Values estimated by a neural network for possibly hypothetical materials (not first-principles results)

rhombohedral AgF3Mg in R-3, no. 148 | ML-r2SCAN meta-GGA | highest zone-centre LO frequency: 541 cm⁻¹
triclinic ordered Na1.2Li1.8InN2 in P1, no. 1 | ML-r2SCAN meta-GGA | highest zone-centre LO frequency: 666 cm⁻¹
monoclinic InNa3S3 in C2/c, no. 15 | ML-r²SCAN+rVV10 | highest zone-centre LO frequency: 371 cm⁻¹
TlNpOBr4 in C2 | ML-r²SCAN+rVV10 | highest zone-centre LO frequency: 627 cm⁻¹
trigonal Al4AuCsSe4Te3 in P-31c, no. 163 | ML-r²SCAN+rVV10 | highest zone-centre LO frequency: 414 cm⁻¹
monoclinic AgCsSe in Cm, no. 8 | ML-r2SCAN meta-GGA | highest zone-centre LO frequency: 218 cm⁻¹
cubic CsF7Mo in Pa-3, no. 205 | ML-r2SCAN meta-GGA | highest zone-centre LO frequency: 736 cm⁻¹
K6Hf3Mo2P6S20 in C2/c | ML-r²SCAN+rVV10 | highest zone-centre LO frequency: 582 cm⁻¹
orthorhombic F5GdNa2 in Pnma, no. 62 | ML-r2SCAN meta-GGA | highest zone-centre LO frequency: 475 cm⁻¹
Mg3Lu4O9 in R3 | ML-r2SCAN meta-GGA | highest zone-centre LO frequency: 699 cm⁻¹
monoclinic C12H8N6O2S in C2/c, no. 15 | ML-r2SCAN meta-GGA | highest zone-centre LO frequency: 3266 cm⁻¹
hexagonal BeCe3InS7 in P63, no. 173 | ML-r2SCAN meta-GGA | highest zone-centre LO frequency: 535 cm⁻¹